Approximate values from a learned model for possibly hypothetical materials:

| compound | space group | functional | refractive index for 589 nm light polarised parallel to the c-axis |
|---|---|---|---|
| MgAlO₃ | P6₃/mmc | ML-r2SCAN+U shifted to the HSE06 gap | 1.8 |
| PbGa₂Se₂S₂ | Cccm | ML-r2SCAN+rVV10 shifted to the HSE06 gap | 2.9 |